Q: What does ML-r2SCAN give for the orthorhombic La3Mn2N5(211) surface in Immm?
A: The work function φ is 3.10 eV.

Task: estimate the ML-r2SCAN result for the (11-20) surface of La2MgNi9 in R3m.
Answer: work function φ 3.58 eV

Q: What does ML-r2SCAN give for the (310) surface of HfRh3B in Pm-3m?
A: The work function φ is 4.25 eV.

Q: What does ML-r²SCAN+rVV10 give for the orthorhombic ScEu2Au(001) surface in Pmmn?
A: The work function φ is 2.65 eV.